ML-r2SCAN meta-GGA gives Fe3Cu4(14-50) surface (space group R-3, No. 148) a work function of 4.74 eV.
ML-r2SCAN meta-GGA predicts that the (100) surface of LaSc2Pt3 (space group Pnma) has a work function of 3.15 eV.
ML-r2SCAN meta-GGA predicts that V7In2MoN7(001) surface (space group I4/mmm, No. 139) has a work function of 3.65 eV.
ML-r²SCAN+rVV10 predicts that AcAlSb2(011) surface (space group Pm, No. 6) has a work function of 4.04 eV.